Note: every value here is a machine-learned estimate of the named method's result; none was calculated or measured. Some random noise has been added.

Result for a layer of AgMg(110) on a substrate of ZrO2(111) (baddeleyite structure) with 7.4 atoms/nm² of C sandwiched between them (remark: not checked against measurements), ML-predicted r2SCAN level, relaxed work of separation (cost per unit area of detaching the film, with the impurity on the more favourable face): 0.5 J/m2.
With the ML-predicted r2SCAN functional, the work of separation for a layer of Ir(001) on a substrate of TiN(001) (rock salt structure) with 10.0 atoms/nm² of Mn sandwiched between them (remark: not checked against measurements) works out to 2.98 J/m2.
The neutral-pair binding energy obtained with ML-predicted HSE06 for Ru on the Si sublattice adjacent to one Cr atom in an interstitial position in Si is 1.85 eV.
For a defect pair in SnO2 with a vacant O site next to the Re-on-Sn substitution, ML-predicted HSE06 gives the pair binding energy (energy of the isolated neutral defects minus that of the neutral pair) as about 0.8 eV.
The ML-predicted r2SCAN functional places the solute segregation energy (energy with the dopant at its preferred interface site less that with it in the semiconductor) for a single Se atom replacing Si at the buried interface of YGe-covered Si(001) (remark: an idealized interface) at -3.0 eV.
The ML-predicted HSE06 pair stabilization energy (energy saved by combining two neutral defects into a neutral complex) for one Pt atom in an interstitial position with As on the C sublattice as its nearest neighbour in 4H-SiC is about 1.44 eV.
Evaluating the segregation energy (minimum dopant energy over interface sites minus its energy within the semiconductor) for the Ta2AlC/Si(001) interface with the As-on-Si substitution (remark: an idealized interface) with ML-predicted r2SCAN gives -1.0 eV.
In this work, the binding energy (separated minus paired, all defects neutral) for substitutional vanadium on the Ce site immediately neighbouring interstitial Li in CeO2 (Fm-3m) at the ML-predicted HSE06 level is about 2.0 eV.
Going by ML-predicted HSE06, the pairwise binding energy for one Sc atom in an interstitial position and the Pt interstitial on neighbouring sites in BN (P63/mmc) (remark: all defects neutral) should be 2.3 eV.
For a layer of Zn(0001) on a substrate of AlF3(01-12) (rhombohedral trifluoride structure) with 5.2 atoms/nm² of F sandwiched between them (remark: this method failed a lab check: a work of adhesion's change between two substrates), the relaxed work of separation at the ML-predicted r2SCAN+rVV10 level of theory is 1.0 J/m².
With exchange and correlation described by ML-predicted HSE06, the defect-pair binding energy (all species neutral, positive for attraction) for a defect pair in Si with one Pt atom in an interstitial position next to the Pt interstitial is 0.96 eV.
With exchange and correlation described by ML-predicted HSE06, the overall binding energy for a complex of one vacancy and one In and three Mg on adjoining lattice sites in silicon (remark: all defects neutral) is 6.5 eV.
If ML-predicted r2SCAN is used for the Ag(111)/Ta-ended TaN(0001) (ε-TaN structure) interface after the addition of 5.4 atoms/nm² of S (remark: not checked against measurements), the resulting relaxed separation energy per unit area is about 0.7 J/m2.
With the ML-predicted r2SCAN+rVV10 functional, the relaxed separation work for the Ag(111)/Si2N2O(010) (sinoite structure) junction incorporating 2.3 Si atoms per square nanometre (remark: this method failed its lab check) works out to about 1.5 J/m2.
